Within ML-r2SCAN with HSE06 band edges, a Lu$_{5}$Si$_{3}$/c-BN(110) stack (remark: this method failed a lab check) is found to have an electron barrier of 2.78 eV.
Within ML-r2SCAN with HSE06 band edges, a PtSn$_{2}$/Si(111) stack, with Au segregated at the interface (remark: this method failed a lab check) is found to have an electron barrier of 0.73 eV.
Within ML-r2SCAN with HSE06 band edges, a ScNi$_{2}$Ga/Ga$_{2}$AsSb(001) stack (remark: this method failed a lab check) is found to have an electron barrier of -0.14 eV.
Within ML-r2SCAN with HSE06 band edges, a Ni$_{3}$B/3C-SiC(001) stack (remark: this method failed a lab check) is found to have an electron barrier of 0.62 eV.
ScRu on SiGe(001) was studied in ML-r2SCAN with HSE06 band edges (remark: this method failed a lab check), where its electron barrier equals 0.43 eV.
a Nb$_{5}$Si$_{3}$/ZnTe(110) stack was studied in ML-r2SCAN with HSE06 band edges (remark: this method failed a lab check), where its electron barrier equals 1.04 eV.
Within ML-r2SCAN with HSE06 band edges, a Hf/Ge(111) stack (remark: this method failed a lab check) is found to have an electron barrier of 0.49 eV.
a Ti$_{2}$Pd$_{3}$/InGaP$_{2}$(001) stack was studied in ML-r2SCAN with HSE06 band edges (remark: this method failed a lab check), where its electron barrier equals 0.78 eV.